Machine-learning estimates, not calculations

Within ML-estimated r2SCAN+rVV10, the hexagonal Co(0001)/orthorhombic Ru4Si3(010) interface is found to have a work of interfacial separation of 4.38 J m⁻².
the orthorhombic Zn2SnO4(100) [spinel (110)]/orthorhombic NaAlF4(010) interface was studied in ML-estimated r2SCAN+rVV10, where its work of interfacial separation equals 0.68 J m⁻².
Within ML-estimated r2SCAN+rVV10, the tetragonal Ba2Nb5O9(001)/cubic PrB6(111) interface is found to have a work of interfacial separation of 1.13 J m⁻².
the orthorhombic Ti6Ge5(010)/trigonal Pr2O2S(01-11) interface was studied in ML-estimated r2SCAN+rVV10 (remark: this method failed a lab check: work of separation), where its work of interfacial separation equals 1.07 J m⁻².
Within ML-estimated r2SCAN+rVV10, the hexagonal BaAg5(11-21)/cubic LaMg3(100) interface is found to have a work of interfacial separation of 1.75 J m⁻².
the tetragonal InBi(001)/cubic ScS(100) interface was studied in ML-estimated r2SCAN+rVV10, where its work of interfacial separation equals 0.52 J m⁻².
Within ML-estimated r2SCAN+rVV10, the cubic NdB6(111)/cubic Co2MnGa(110) interface is found to have a work of interfacial separation of 2.75 J m⁻².
Within ML-estimated r2SCAN+rVV10, the cubic Pt(100)/monoclinic ZrTe3(001) interface is found to have a work of interfacial separation of 1.87 J m⁻².
Within ML-estimated r2SCAN+rVV10, the tetragonal PdHg(111)/cubic BaO(100) interface (remark: this method failed a lab check: work of separation) is found to have a work of interfacial separation of 1.02 J m⁻².
Within ML-estimated r2SCAN+rVV10, the tetragonal TiAl(110)/hexagonal KSnAs(10-10) interface (remark: this method failed a lab check: work of separation) is found to have a work of interfacial separation of 1.49 J m⁻².
Within ML-estimated r2SCAN+rVV10, P63/mmc Zr(10-10) on Fd-3m LaNi2(100) is found to have a work of interfacial separation of 3.5 J m⁻².
Within ML-estimated r2SCAN+rVV10, Pnma NiSi(111) on P4/mbm Hf3Ge2(110) is found to have a work of interfacial separation of 4.02 J m⁻².